Estimates for ideal, clean interfaces

We ran ML-r2SCAN+rVV10 on RuAl(110)/ZnO(10−10) (remark: this method failed a lab check: a work of adhesion's change between two substrates) and found that its separation work is 1.9 J m-2.
We ran ML-r2SCAN+rVV10 on BaZrN2(001) (P4/nmm) covered by LaSb(100) (Fm-3m) (remark: this method failed a lab check: work of separation) and found that its ideal work of separation (W_sep) is 0.6 J m-2.
When KNbO3(010) (Amm2) covered by ZrW2(100) (Fd-3m) is calculated with ML-r2SCAN+rVV10 (remark: this method failed a lab check: work of separation), the ideal work of separation (W_sep) is 1.9 J m-2.
We ran ML-r2SCAN+rVV10 on Mn3Ga(001) (I4/mmm) covered by Li(110) (Im-3m) and found that its ideal work of separation (W_sep) is 1.9 J m-2.